Estimates from a network trained on simulations for possibly hypothetical materials (not simulated directly):

[ML-DFT-r2SCAN] orthorhombic Cu2AgZn (Pbca): perceptual lightness L* = 91.9